Rb3Fe5(PO4)6 [C2/c]
functional: ML-r²SCAN+U
ρ: 3.55 g/cm³

Sc3Co2Mg [P4/mmm]
functional: ML-r2SCAN
R(650 nm): 46.3 %